Estimated by a model fitted to DFT

monoclinic HfO2, 1NN complex of the Y-on-Hf substitution with a single O interstitial; estimated HSE06; complex binding energy with E_F at the host's own trapped hole's level 0.57 eV
wurtzite AlN, Be_Al-Fe_i complex; surrogate HSE06; binding energy for Be_Al(-1) + Fe_i(0) → Be_Al–Fe_i(-1) 0.45 eV
monoclinic ZrO2, Hf replacing a Zr atom beside C on the Zr site; surrogate HSE06; binding energy (positive if they attract) (C_Zr(+1) + Hf_Zr(0) → C_Zr–Hf_Zr(+1)) 0.04 eV
4H-SiC, N on Si's site next to P on C's site; estimated HSE06; binding energy associated with N_Si(+1) + P_C(+1) → N_Si–P_C(+2) 0.48 eV
cubic BN, Ga on N's site next to Si on B's site; ML-HSE06; energy released by the reaction Ga_N(0) + Si_B(+1) → Ga_N–Si_B(+1) 0.29 eV
α-Al2O3, interstitial Na atom as a nearest neighbour of the Ti_Al substitutional defect; ML-HSE06; binding energy (positive if they attract) (Ti_Al(-1) + Na_i(+1) → Ti_Al–Na_i(0)) 0.93 eV
zinc-blende GaAs (F-43m), nearest-neighbour pair of P occupying one Ga site and Li occupying one Ga site; estimated HSE06; binding energy at E_F = mid-gap 1.29 eV
monoclinic Ga2O3, Zr on Ga's site next to interstitial N; surrogate HSE06; binding energy (positive if they attract) (between neutral defects) 2.34 eV
wurtzite GaN, Nb on Ga's site next to interstitial Be; ML-HSE06; binding energy when E_F lies at mid-gap -1.05 eV